Mg4Bi3 (#220) by ML-DFT-r2SCAN → K0 40.3 GPa
rhombohedral MgAl2Se4(0001)/monoclinic ScTaO4(010) by ML-r2SCAN+rVV10 with HSE06 band edges → VBO (MgAl2Se4 relative to ScTaO4) 2.54 eV
Zn17Ta10Te42 (P1) by ML-r2SCAN+rVV10 → effective mass of a hole (m*h) 1.79 m₀
Sm2Te3 (Pnma) by ML-r2SCAN and r2SCAN+rVV10 → optical dielectric constant 11.2
monolayer ZrS3 supported on Zn(0001) by ML-r2SCAN+rVV10 with HSE06 band edges (remark: this method failed a lab check) → ΦBn 0.09 eV
GaAs1−xSbx (x = 0.9375)/AlxGa1−xAs (x = 0.1875) heterojunction grown on GaAs(001) by ML-HSE06 + SOC (remark: this method failed a lab check) → CBO (Al0.1875Ga0.8125As relative to GaAs0.0625Sb0.9375) -0.05 eV
RbAgHfF6 (P-31c) by ML-DFT-HSE06 → estimated energy band gap 5.26 eV
amorphous Ta2O5–SrO (86.9 mol% Ta2O5, 13.1 mol% SrO) by ML-r2SCAN with HSE06's shift (remark: a learned potential made the glass; this method failed a lab check) → estimated Tauc optical gap 4.67 eV
Tb/AlGaN2(000-1) metal-semiconductor junction by ML-DFT-r2SCAN → energy per unit interface area -1.86 J m⁻²
Im-3m Na(100) on P2/c YTaO4(11-1) by ML-r2SCAN+rVV10 (remark: this method failed a lab check) → interface separation energy 0.46 J m⁻²
Ta15Mn5Si6B6 (#156) by ML-DFT-r2SCAN → free-carrier plasma frequency 1.78 eV
ScCo4O8 (#12) by ML-r2SCAN+U → conduction-band effective mass 7.9 m₀
V3Zn3C (#227) by ML-DFT-r2SCAN → K0 170 GPa
VAu8Al2 (Cm) by ML-DFT-r2SCAN → free-carrier plasma frequency 3.19 eV
barium dititanate (#64), cobalt at the titanium position by ML-r2SCAN with HSE06 band edges (remark: further charges may be stable) → trap level Et − Ev (-/0) 1.63 eV
arsenic telluride (#12), iodine at the tellurium position by ML-DFT-HSE06 (remark: further charges may be stable) → trap level Et − Ev (0/+) 0.70 eV